Output of a DFT surrogate for known or invented materials (not first-principles results).

With ML-HSE06 with spin–orbit coupling, we obtain for the junction between GaAs0.375Sb0.625 and In0.125Al0.875As, strained to InP (001) (remark: this method failed a lab check) a valence band lineup (first layer measured from the second layer) of 0.90 eV. With ML-r2SCAN, we obtain for AgTi2S4 in F-43m a predicted band gap Eg of 0.00 eV.